These calculated values have been blurred a little, so none is exact

Within approximate HSE06, a vacancy of O next to a vacancy of Sc in bixbyite Sc2O3 (remark: the host may rearrange around v_O–v_Sc(+2)) is found to have a +2/-1 thermodynamic level below the CBM of 4.05 eV. N on the O sublattice paired with Sc substituting for Hf at nearest-neighbour distance in ferroelectric orthorhombic HfO2 was studied in approximate HSE06, where its +1/0 thermodynamic level below the CBM equals 3.9 eV.